Estimates for ideal, clean interfaces

compound  functional  remark  work of separation (WoS) [J m-2]
trirutile Bi₂MgO₆(100) on top of orthorhombic Cs₂P₃(001)  estimated r2SCAN+rVV10  -  0.9
body-centered tetragonal In(001) on top of orthorhombic K₂Se₃(010)  estimated r2SCAN+rVV10  this method failed a lab check: work of separation  1.2
Fm-3m Au(110) on P63/mmc Ru2B3(10-11)  estimated r2SCAN+rVV10  -  2.8
fcc Cu(111) on top of cubic GaN(111)A  estimated r2SCAN+rVV10  this method failed a lab check: work of separation  2.9